Estimated by a model fitted to DFT

Calculations on C replacing a Si atom paired with a Li atom occupying a Si site in β-Si3N4 with estimated HSE06 (remark: shallow levels aren't counted) yield a 0/-1 charge-state transition energy above the VBM of 1.36 eV. Calculations on the 1NN complex of Hf substituting for In with a single Cu interstitial in c-In2O3 with ML-HSE06 (remark: shallow levels aren't counted) yield a +3/+2 charge-state transition energy above the VBM of 1.02 eV. With ML-estimated HSE06, we obtain for Li on Al's site next to Ta on Al's site in alpha-Al2O3 (space group R-3c) (remark: shallow levels aren't counted) a (+2/+1) level measured from the valence band maximum of 0.48 eV. Calculations on the Ta-on-Hf substitution in the first coordination shell of an extra C atom between lattice sites in monoclinic HfO2 (space group P21/c) with estimated HSE06 (remark: shallow levels aren't counted) yield a position of the -2/-3 level above the VBM of 5.41 eV. Calculations on the P_Mo-Fe_i pair in bulk 2H-MoS2 with ML-estimated HSE06 (remark: shallow levels aren't counted) yield a E(+1/0) − E_VBM of 1 eV. With ML-HSE06, we obtain for the vanadium interstitial adjacent to a Mg dopant on a Si site in 4H-silicon carbide (remark: shallow levels aren't counted) a (2+/+) charge transition level above the VBM of 0.15 eV. Calculations on the Si_Al-Ta_Al pair in rhombohedral LaAlO3 with surrogate HSE06 (remark: shallow levels aren't counted) yield a transition level for +2/+1 relative to the VBM of 4.7 eV. With ML-predicted HSE06, we obtain for the C_O-Ca_Sn pair in rutile SnO2 (remark: shallow levels aren't counted) a transition level above valence band (+2/0) of 2.45 eV. Calculations on a nearest-neighbor pair of interstitial hydrogen and fluorine replacing an oxygen atom in cuprite Cu2O with surrogate HSE06 (remark: shallow levels aren't counted) yield a 0/-1 level relative to the VBM of 1.62 eV. With ML-estimated HSE06, we obtain for Ti on Mg's site next to Ti on Mg's site in MgO (space group Fm-3m) (remark: shallow levels aren't counted) a ε(+1/0) referenced to the valence band edge of 5.03 eV. With ML-HSE06, we obtain for the first-neighbour pair formed by substitutional Mn on the La site and substitutional In on the La site in hexagonal La2O3 (remark: shallow levels aren't counted) a ε(-1/-2) above the valence band maximum of 3.94 eV. Calculations on Ag on Ga's site next to interstitial K in β-Ga2O3 with ML-HSE06 (remark: shallow levels aren't counted) yield a thermodynamic 0/-1 level above the valence band of 1.49 eV. With surrogate HSE06, we obtain for the Ti_Zn substitutional defect as a nearest neighbour of Cd on the Zn sublattice in zinc-blende ZnS (remark: shallow levels aren't counted) a +2/+1 level relative to the VBM of 1.37 eV. Calculations on a complex of an iron atom occupying a zirconium site and an oxygen atom at an interstitial site in monoclinic ZrO2 with ML-predicted HSE06 (remark: shallow levels aren't counted) yield a transition level above valence band (0/-1) of 1.51 eV. With ML-estimated HSE06, we obtain for one Be atom in place of a host Y atom and Li occupying one Y site on neighbouring sites in bixbyite Y2O3 (remark: shallow levels aren't counted) a (0/-1) level measured from the valence band maximum of 1.44 eV. With estimated HSE06, we obtain for a C_i interstitial next to interstitial O in zinc-blende CdTe (remark: shallow levels aren't counted) a transition level above valence band (+2/0) of 0.53 eV. Calculations on the Ag_Si-Ge_Si complex in hafnon, HfSiO4 with ML-predicted HSE06 (remark: shallow levels aren't counted) yield a transition level above valence band (-3/-5) of 6.69 eV. Calculations on Cd on Si's site next to Zr on Si's site in α-quartz SiO2 with surrogate HSE06 (remark: shallow levels aren't counted) yield a 0/-1 thermodynamic level (from VBM) of 2.27 eV. With ML-predicted HSE06, we obtain for a complex of gallium on the aluminum site and iodine substituting for nitrogen in wurtzite AlN (space group P63mc) (remark: shallow levels aren't counted) a E(+2/0) − E_VBM of 4.26 eV. Calculations on the Al_C-Co_i complex in diamond with estimated HSE06 (remark: shallow levels aren't counted) yield a +1/0 level, VBM-referenced of 0.41 eV. Calculations on a complex of a Cl atom occupying a N site and W substituting for Si in orthorhombic Si2N2O with ML-estimated HSE06 (remark: shallow levels aren't counted) yield a transition level for +1/0 relative to the VBM of 3.57 eV. With estimated HSE06, we obtain for a complex of Ca at a Ge site and S substituting for O in α-quartz GeO2 (remark: shallow levels aren't counted) a +3/+2 level, VBM-referenced of 0.95 eV. With ML-estimated HSE06, we obtain for Fe in place of one Zr atom next to an extra, interstitial O atom in HfZrO4 (space group Pc) (an ordered alloy) (remark: shallow levels aren't counted) a transition level above valence band (-5/-6) of 5.45 eV. Calculations on the Mg_Ti-Co_i complex in rutile (TiO2) with ML-predicted HSE06 (remark: shallow levels aren't counted) yield a ε(-1/-2) referenced to the valence band edge of 3.14 eV. Calculations on a Se atom occupying a Si site paired with a Mn_i interstitial in diamond cubic Si (space group Fd-3m) with ML-HSE06 (remark: shallow levels aren't counted) yield a thermodynamic +1/0 level above the valence band of 1.05 eV. Calculations on Mg on the Ce site next to a Sc atom occupying a Ce site in fluorite CeO2 with surrogate HSE06 (remark: shallow levels aren't counted) yield a transition level above valence band (-1/-3) of 1.4 eV. With estimated HSE06, we obtain for Cl on As's site next to interstitial Cu in zinc-blende GaAs (remark: shallow levels aren't counted) a transition level for +3/+1 relative to the VBM of 0.44 eV. With ML-estimated HSE06, we obtain for Hf in place of one In atom beside F in place of one P atom in zinc-blende InP (space group F-43m) (remark: shallow levels aren't counted) a ε(+3/+1) above the valence band maximum of 0.49 eV. With ML-estimated HSE06, we obtain for a Ti_W substitution next to an extra, interstitial hydrogen atom in bulk 2H-WSe2 (remark: shallow levels aren't counted) a ε(0/-1) referenced to the valence band edge of 0.25 eV. Calculations on a vacant N site beside a Si atom occupying a Ga site in wurtzite GaN with estimated HSE06 (remark: shallow levels aren't counted) yield a transition level above valence band (+2/+1) of 2.43 eV. With ML-predicted HSE06, we obtain for the Si_Sb substitutional defect directly beside a single F interstitial in GaSb-I (remark: shallow levels aren't counted) a transition level above valence band (0/-2) of 0.5 eV. Calculations on one F atom in an interstitial position adjacent to the S_N substitutional defect in BN (space group F-43m) with estimated HSE06 (remark: shallow levels aren't counted) yield a +1/0 charge-state transition energy above the VBM of 0.54 eV.